{"formula": "TaPd4", "sg": "I4/m, #87", "xc": "ML-r²SCAN", "best-axis ρλ [×10⁻¹⁶ Ω m²]": 13.8}
{"formula": "In2Bi", "sg": "P63/mmc, #194", "xc": "ML-r2SCAN+rVV10", "best-axis ρλ [×10⁻¹⁶ Ω m²]": 11.9}
{"formula": "Ti8Ir7Al15", "sg": "Imm2, #44", "xc": "ML-r²SCAN", "best-axis ρλ [×10⁻¹⁶ Ω m²]": 28.8}
{"formula": "CeZnGeS", "sg": "P4/nmm, #129", "xc": "ML-r²SCAN", "best-axis ρλ [×10⁻¹⁶ Ω m²]": 55.4}
{"formula": "Ba2CuNiRh2", "sg": "Cmme, #67", "xc": "ML-r²SCAN", "best-axis ρλ [×10⁻¹⁶ Ω m²]": 17.8}
{"formula": "Y2PdSb4", "sg": "P-4m2, #115", "xc": "ML-r2SCAN+rVV10", "best-axis ρλ [×10⁻¹⁶ Ω m²]": 13.6}
{"formula": "CaYIn16Ga", "sg": "R3m, #160", "xc": "ML-r²SCAN", "best-axis ρλ [×10⁻¹⁶ Ω m²]": 15.6}
{"formula": "CuHfZn6", "sg": "Amm2, #38", "xc": "ML-r²SCAN", "best-axis ρλ [×10⁻¹⁶ Ω m²]": 11.8}
{"formula": "Cl3Pt2CuIn3", "sg": "P-62m", "xc": "ML-r²SCAN", "best-axis ρλ [×10⁻¹⁶ Ω m²]": 18.2}
{"formula": "Ag4B", "sg": "P4/nmm, #129", "xc": "ML-r²SCAN", "best-axis ρλ [×10⁻¹⁶ Ω m²]": 11.8}
{"formula": "Y2Pd5Ni5", "sg": "Pmmm", "xc": "ML-r²SCAN", "best-axis ρλ [×10⁻¹⁶ Ω m²]": 10.4}
{"formula": "Th8Zn16Ag3CN4", "sg": "Fmm2, #42", "xc": "ML-r²SCAN", "best-axis ρλ [×10⁻¹⁶ Ω m²]": 23.9}
{"formula": "Fe2PtSn6", "sg": "P-3m1, #164", "xc": "ML-r²SCAN", "best-axis ρλ [×10⁻¹⁶ Ω m²]": 17.6}
{"formula": "Ca2V3GaGe4", "sg": "P-4m2, #115", "xc": "ML-r²SCAN", "best-axis ρλ [×10⁻¹⁶ Ω m²]": 38.1}
{"formula": "La4Ni2N5", "sg": "I4/mcm, #140", "xc": "ML-r²SCAN", "best-axis ρλ [×10⁻¹⁶ Ω m²]": 25.7}
{"formula": "Be4InPd16Pb", "sg": "C2/m, #12", "xc": "ML-r²SCAN", "best-axis ρλ [×10⁻¹⁶ Ω m²]": 14.6}
{"formula": "La6Al18Fe6Ru", "sg": "I4/m", "xc": "ML-r²SCAN", "best-axis ρλ [×10⁻¹⁶ Ω m²]": 38.4}
{"formula": "NiZn2Si2", "sg": "C2/m, #12", "xc": "ML-r²SCAN", "best-axis ρλ [×10⁻¹⁶ Ω m²]": 12.9}
{"formula": "PdRh3As", "sg": "Cmcm, #63", "xc": "ML-r²SCAN", "best-axis ρλ [×10⁻¹⁶ Ω m²]": 9.2}
{"formula": "Mn2Rh4GaSb", "sg": "R-3m, #166", "xc": "ML-r²SCAN", "best-axis ρλ [×10⁻¹⁶ Ω m²]": 19.7}
{"formula": "Ta5Ti2Mo5", "sg": "C2/m, #12", "xc": "ML-r²SCAN", "best-axis ρλ [×10⁻¹⁶ Ω m²]": 7.8}
{"formula": "Ir13In3", "sg": "P4/n, #85", "xc": "ML-r²SCAN", "best-axis ρλ [×10⁻¹⁶ Ω m²]": 11.4}
{"formula": "Hf2Ir2Ge", "sg": "P-31m, #162", "xc": "ML-r²SCAN", "best-axis ρλ [×10⁻¹⁶ Ω m²]": 19.0}
{"formula": "LaAu2Bi", "sg": "R-3m, #166", "xc": "ML-r²SCAN", "best-axis ρλ [×10⁻¹⁶ Ω m²]": 18.7}